Machine-learning estimates for possibly hypothetical materials (not calculations)

When Th2SbTe (space group R-3m, #166) is calculated with ML-r2SCAN+rVV10, the highest phonon frequency ω_max is 157 cm-1. When Nb4CBiSb (space group Cmcm, #63) is calculated with ML-DFT (r2SCAN), the highest plasma frequency ωp in any direction is 3.13 eV. When LaCaO (space group Cmcm) is calculated with ML-DFT (r2SCAN), the ε2^inter(0.75 eV) is 23.2. We ran ML-DFT (r2SCAN) on CaSiAs2 (space group P-4m2) and found that its vibrational Helmholtz energy A_vib at 50 K is 34.6 meV per atom.